Estimated by a model fitted to DFT

With surrogate r2SCAN+rVV10, we obtain for FeAl6 (100) [Cmcm] on a Cu2ZnGeSe4 (101) [I-42m] substrate (remark: this method failed a lab check: work of separation) a work of separation of 1.5 J m⁻².
With surrogate r2SCAN+rVV10, we obtain for Li(110) on TaN-ended TaN(11−21) (ε-TaN structure) (remark: this method has passed no lab check, and failed one on pairs that react) a work of separation of 2.18 J m⁻².